# Learned estimates of DFT results for real and hypothetical materials (not first-principles results)

[ML-DFT (r2SCAN)] Ag2 Y1 Zn2 (C2/m, No. 12): resistivity–mean free path product along the best axis = 12.4 ×10⁻¹⁶ Ω m²
[ML-DFT (r2SCAN)] C3 Co2 Y2 (P-4m2, No. 115): resistivity–mean free path product along the best axis = 17.8 ×10⁻¹⁶ Ω m²